| Formula | Functional | Remark | ΔE_c (β-Al0.5In0.25Ga1.25O3 relative to β-Al0.5Ga1.5O3) [eV] |
|---|---|---|---|
| β-Al0.5Ga1.5O3/β-Al0.5In0.25Ga1.25O3 on β-Al0.75In0.25GaO3(010) | an ML model of a dielectric-dependent hybrid+SOC | this method failed a lab check | -0.3 |